ML-r2SCAN gives the (0001) ordered In₀.₅Ga₀.₅P surface in R3m, no. 160 (from the bulk band edges) an ionization energy of 4.97 eV.
ML-r²SCAN+rVV10 gives the (123) K₂InI₃ surface in Immm, no. 71 (from the bulk band edges) an ionization energy of 4.99 eV.
ML-r²SCAN+U predicts that a (010) slab of Na₂VO(Ru₂O₇) in P2₁/c, no. 14 (from the bulk band edges) has an ionization energy of 5.28 eV.
ML-HSE06 predicts that the (301) surface of BeSnF4 in Pnma (from the bulk band edges) has an ionization energy of 7.86 eV.
ML-HSE06 gives the (101) CrNiF₆ surface in I4/mmm, no. 139 (from the bulk band edges) an ionization energy of 10.39 eV.
ML-HSE06 gives the (001) CuMg₂AlSe₄ surface in I4̄2m, no. 121 (from the bulk band edges) an ionization energy of 7.20 eV.
ML-r2SCAN gives the (0001) surface of Na2Li6CeO6 in R-3 (from the bulk band edges) an ionization energy of 3.41 eV.
ML-HSE06 gives the (110) InTiO₃ surface in P2₁/c, no. 14 (from the bulk band edges) an ionization energy of 5.96 eV.
ML-HSE06 gives the (101̄0) rubidium hexafluorostannate surface in P3̄m1, no. 164 (from the bulk band edges) an ionization energy of 9.15 eV.
ML-HSE06 gives the (001) RbSc₅S₈ surface in C2/m, no. 12 (from the bulk band edges) an ionization energy of 4.83 eV.
ML-r2SCAN predicts that the (100) Ca₈V₈Zn₂S₁₇ surface in P1̄, no. 2 (from the bulk band edges) has an ionization energy of 3.64 eV.
ML-r²SCAN+rVV10 predicts that the (100) Bi₂Se₂S surface in Pnma, no. 62 (from the bulk band edges) has an ionization energy of 5.58 eV.
ML-HSE06 gives the (0001) calcium carbonate surface in R3̄c, no. 167 (from the bulk band edges) an ionization energy of 7.06 eV.
ML-HSE06 predicts that the (110) surface of HfSi2O6 in C2/c (from the bulk band edges) has an ionization energy of 8.22 eV.
ML-HSE06 predicts that the (001) strontium orthostannate surface in I4/mmm, no. 139 (from the bulk band edges) has an ionization energy of 5.25 eV.
ML-HSE06 predicts that the (111) surface of LiV4O10 in P1 (from the bulk band edges) has an ionization energy of 7.90 eV.
ML-HSE06 gives the (001) ordered Ca₀.₂Ba₀.₈Te surface in I4/mmm, no. 139 (from the bulk band edges) an ionization energy of 4.70 eV.
ML-HSE06 predicts that the (001) surface of MnAlGe in I4mm (from the bulk band edges) has an ionization energy of 4.95 eV.
ML-r2SCAN gives the (101̄) BaMgAs₂O₅ surface in P2₁/c, no. 14 (from the bulk band edges) an ionization energy of 5.66 eV.
ML-HSE06 gives the (112) surface of Zr3TeO8 in P-1 (from the bulk band edges) an ionization energy of 6.82 eV.
ML-HSE06 gives the (001) surface of Bi2Ge2O7 in P43212 (from the bulk band edges) an ionization energy of 6.04 eV.
ML-r2SCAN gives the (101) Ca₂VN₃ surface in C2/c, no. 15 (from the bulk band edges) an ionization energy of 3.69 eV.
ML-HSE06 gives the (201) surface of Ho2MgTiO6 in P21/c (from the bulk band edges) (remark: 4f levels left out) an ionization energy of 7.64 eV.
ML-r²SCAN+rVV10 gives the (131̄) Sc₂As₃P₅Se₁₅ surface in C2, no. 5 (from the bulk band edges) an ionization energy of 5.84 eV.
ML-r2SCAN predicts that the (001) surface of NdSmTe2O in P42/mnm (from the bulk band edges) (remark: 4f levels left out) has an ionization energy of 5.59 eV.
ML-HSE06 predicts that the (010) surface of Na2S in Cmcm (from the bulk band edges) has an ionization energy of 4.87 eV.
ML-HSE06 predicts that the (110) surface of K2Te2 in Pbam (from the bulk band edges) has an ionization energy of 3.26 eV.
ML-HSE06 gives the (010) SrPbTi₂O₆ surface in P1, no. 1 (from the bulk band edges) an ionization energy of 6.19 eV.
ML-HSE06 gives the (001) GdTa₃O₉ surface in C2/m, no. 12 (from the bulk band edges) an ionization energy of 6.71 eV.
ML-r2SCAN predicts that the (211) tin nitride surface in Fd3̄m, no. 227 (from the bulk band edges) has an ionization energy of 6.23 eV.
ML-r²SCAN+U gives the (100) surface of CsRb2CeF6 in P21/c (from the bulk band edges) an ionization energy of 2.72 eV.
ML-r2SCAN predicts that the (011̄2) Cs₄Ru(NO₂)₆ surface in R3̄, no. 148 (from the bulk band edges) has an ionization energy of 4.97 eV.